Neural-network predictions (not simulated directly)

| Formula | Method | Remark | n-type SBH [eV] |
|---|---|---|---|
| GdSi₂/β-Ga₂O₃(100) stack | ML-r²SCAN with HSE06 band edges | this method failed a lab check; 4f levels left out | 0.15 |